AlAsP (P fraction 0.3125)/AlPSb (Sb fraction 0.3125) on a (001) GaAs substrate was studied in ML-HSE06 + spin-orbit coupling (remark: this method failed a lab check), where its electron barrier from the first layer into the second equals 0.0 eV.
Zn<sub>0.625</sub>Mg<sub>0.375</sub>S<sub>0.9375</sub>Te<sub>0.0625</sub>/Al<sub>0.5</sub>Ga<sub>0.5</sub>As<sub>0.6875</sub>P<sub>0.3125</sub> on a (001) GaAs substrate was studied in ML-HSE06 + spin-orbit coupling (remark: this method failed a lab check), where its electron barrier from the first layer into the second equals 0.1 eV.
Within ML-HSE06 + spin-orbit coupling, SiGe (Ge fraction 0.375)/SiGe (Ge fraction 0.21875) on a (001) Al<sub>0.4375</sub>Ga<sub>0.5625</sub>As substrate (remark: this method failed a lab check) is found to have an electron barrier from the first layer into the second of -0.1 eV.
CdTe/HgSe0.0625Te0.9375 on CdTe(110) was studied in ML-HSE06 + spin-orbit coupling (remark: this method failed a lab check), where its electron barrier from the first layer into the second equals -1.1 eV.
Within ML-HSE06 + spin-orbit coupling, Si<sub>0.28125</sub>Ge<sub>0.65625</sub>Sn<sub>0.0625</sub>/Zn<sub>0.3125</sub>Mg<sub>0.6875</sub>S<sub>0.875</sub>Te<sub>0.125</sub> on a (001) Al<sub>0.3125</sub>Ga<sub>0.6875</sub>As substrate (remark: this method failed a lab check) is found to have an electron barrier from the first layer into the second of 0.2 eV.
Al0.4375Ga0.5625Sb/In0.25Al0.75Sb on InAs0.9375Sb0.0625(001) was studied in ML-HSE06 + spin-orbit coupling (remark: this method failed a lab check), where its electron barrier from the first layer into the second equals 0.1 eV.
Within ML-HSE06 + spin-orbit coupling, In0.1875Al0.8125As/Al0.5Ga0.5As0.25P0.75 on In0.875Al0.125As(001) (remark: this method failed a lab check) is found to have an electron barrier from the first layer into the second of -0.3 eV.
In<sub>0.625</sub>Ga<sub>0.375</sub>As<sub>0.625</sub>P<sub>0.375</sub>/CdS<sub>0.625</sub>Se<sub>0.0625</sub>Te<sub>0.3125</sub> on a (001) AlAs substrate was studied in ML-HSE06 + spin-orbit coupling (remark: this method failed a lab check), where its electron barrier from the first layer into the second equals -0.1 eV.
Within ML-HSE06 + spin-orbit coupling, GaAs0.375P0.625/In0.875Al0.125P on GaAs(001) (remark: this method failed a lab check) is found to have an electron barrier from the first layer into the second of -0.2 eV.
In0.5625Al0.125Ga0.3125P/Al0.5Ga0.5As0.8125P0.1875 on GaSb(001) was studied in ML-HSE06 + spin-orbit coupling (remark: this method failed a lab check), where its electron barrier from the first layer into the second equals 0.1 eV.
CdTe/GaAs0.75Sb0.25 on AlSb(001) was studied in ML-HSE06 + spin-orbit coupling (remark: this method failed a lab check), where its electron barrier from the first layer into the second equals -0.8 eV.
Within ML-HSE06 + spin-orbit coupling, In0.75Ga0.25As/Al0.25Ga0.75As0.5Sb0.5 on In0.375Al0.625As(001) (remark: this method failed a lab check) is found to have an electron barrier from the first layer into the second of 0.9 eV.
InGaAs (In fraction 0.5625)/In<sub>0.4375</sub>Ga<sub>0.5625</sub>As<sub>0.25</sub>P<sub>0.75</sub> on a (001) In<sub>0.375</sub>Al<sub>0.625</sub>As substrate was studied in ML-HSE06 + spin-orbit coupling (remark: this method failed a lab check), where its electron barrier from the first layer into the second equals 0.4 eV.
ZnTe/InGaAs (In fraction 0.625) on a (001) InP substrate was studied in ML-HSE06 + spin-orbit coupling (remark: this method failed a lab check), where its electron barrier from the first layer into the second equals -1.5 eV.
Within ML-HSE06 + spin-orbit coupling, In<sub>0.4375</sub>Al<sub>0.5625</sub>As<sub>0.25</sub>P<sub>0.75</sub>/In<sub>0.1875</sub>Al<sub>0.8125</sub>As<sub>0.4375</sub>P<sub>0.5625</sub> on a (001) GaAs substrate (remark: this method failed a lab check) is found to have an electron barrier from the first layer into the second of -0.1 eV.
Within ML-HSE06 + spin-orbit coupling, ZnSe/Al0.75Ga0.25As0.875P0.125 on In0.625Al0.375As(001) (remark: this method failed a lab check) is found to have an electron barrier from the first layer into the second of 0.2 eV.